Estimates, from a fitted model

Columns: ML-estimated band gap [electron-volts]; ML-estimated thermal conductivity λ [W/(cm K)]; ML-estimated bulk modulus [GPa]; ML-estimated high-frequency dielectric constant; ML-estimated enthalpy of formation ΔH_f [eV/atom]
Rb<sub>2</sub>NdTmTe<sub>2</sub>S<sub>2</sub> is 2.66, 0.014, 36.6, 5.3, -1.83
Li<sub>3</sub>In<sub>3</sub>Si<sub>7</sub>Te<sub>20</sub> is 1.09, 0.0075, 25.2, 9, -0.39
KSb<sub>4</sub>AsS<sub>8</sub> is 1.74, 0.0078, 23.4, 8, -0.42
I-42d AgAl0.26In0.74Te2 is 1.26, 0.009, 37.6, 8, -0.33
rubidium manganese palladium bromide Rb<sub>3</sub>Mn<sub>2</sub>PdBr<sub>11</sub> is 1.50, 0.0068, 14.5, 4.1, -1.30
K<sub>3</sub>RbGe<sub>3</sub>Se<sub>8</sub> is 2.22, 0.0072, 15.6, 4.6, -0.87
Ag<sub>3</sub>AsI<sub>6</sub>O<sub>19</sub> is 3.14, 0.0067, 32.1, 4.1, -0.42
MnSe<sub>0.25</sub>Te<sub>0.75</sub> is 1.97, 0.020, 39.1, 8, -0.61